Machine-learning estimates, not calculations

Compound; Symmetry; System; Theory; Remark; Result
ZrHfO4; Pc; F_O-C_i complex, modeled as an ordered alloy; surrogate hybrid DFT (HSE06); shallow levels aren't counted; (3+/2+) CTL above the VBM 2.85 eV
GaAs; -; V_As-Cl_i complex; surrogate hybrid DFT (HSE06); shallow levels aren't counted; (2+/0) CTL above the VBM 0.44 eV
beta-Si3N4; -; Ga_Si-Te_N complex; ML-predicted hybrid DFT (HSE06); shallow levels aren't counted; (0/2-) CTL above the VBM 5.2 eV
ferroelectric orthorhombic HfO2; -; Cu_Hf-K_i complex; ML-hybrid DFT (HSE06); shallow levels aren't counted; (2+/+) CTL above the VBM 0.49 eV
alpha-CaF2; -; Mg_Ca-Na_Ca complex; ML-hybrid DFT (HSE06); shallow levels aren't counted; (+/0) CTL above the VBM 0.94 eV
alpha-Al2O3; -; Cu_i-H_i complex; surrogate hybrid DFT (HSE06); shallow levels aren't counted; (0/2-) CTL above the VBM 7.71 eV
rutile GeO2; P42/mnm; As on O's site next to interstitial vanadium (V, which isn't a vacancy); ML-hybrid DFT (HSE06); shallow levels aren't counted; (+/0) CTL above the VBM 3.17 eV
zinc-blende SiGe; F-43m; B on Ge's site next to Se on Si's site, an ordered alloy; ML-hybrid DFT (HSE06); shallow levels aren't counted; (0/-) CTL above the VBM 0.97 eV
m-ZrO2; -; Cu_Zr-O_i complex; estimated hybrid DFT (HSE06); shallow levels aren't counted; (4-/5-) CTL above the VBM 3.51 eV
ZnTe; F-43m; Mg on Zn's site next to Te on Zn's site; ML-predicted hybrid DFT (HSE06); shallow levels aren't counted; (0/-) CTL above the VBM 1.57 eV
ZnGaInO4; P2/m; N_O-Nb_In complex, modeled as an ordered alloy; surrogate hybrid DFT (HSE06); shallow levels aren't counted; (6+/2+) CTL above the VBM 0.6 eV
hexagonal La2O3; P-3m1; C on La's site next to a vacancy of La; estimated hybrid DFT (HSE06); shallow levels aren't counted; (0/2-) CTL above the VBM 1.49 eV